crystal; theory; remark; work per unit area to separate the interface without relaxation [J/m2]
Al3Zr/a-HfO2 interface; ML-r2SCAN meta-GGA; a learned potential made the glass; 1.98
BiLa/a-SiO2 interface; ML-r2SCAN meta-GGA; a learned potential made the glass; 1.24
ZnMg/a-ZrO2 interface; ML-r2SCAN meta-GGA; a learned potential made the glass; 1.90
VAu on amorphous SiO2; ML-r2SCAN meta-GGA; a learned potential made the glass; 0.36
largely disordered Al3Ir on amorphous ZrO2; ML-r2SCAN meta-GGA; a learned potential made the glass; 2.75
GaSi/a-SiO2 interface; ML-r2SCAN meta-GGA; a learned potential made the glass; 0.49
In3Y/a-SiO2 interface; ML-r2SCAN meta-GGA; a learned potential made the glass; 0.47
Ga3Y/a-HfO2 interface, interfacial oxygen 2 nm⁻²; ML-r2SCAN meta-GGA; a learned potential made the glass; 2.66
crystalline Pt3Co on amorphous ZrO2 with 4.5 O/nm² between them; ML-r2SCAN meta-GGA; a learned potential made the glass; 2.09
crystalline Ni3ScN4/a-Al2O3 interface, interfacial oxygen 4.5 nm⁻²; ML-r2SCAN meta-GGA; a learned potential made the glass; 2.81
CoPb/a-SiO2 interface; ML-r2SCAN meta-GGA; a learned potential made the glass; 0.04
Mn3Al/a-SiO2 interface; ML-r2SCAN meta-GGA; a learned potential made the glass; 0.84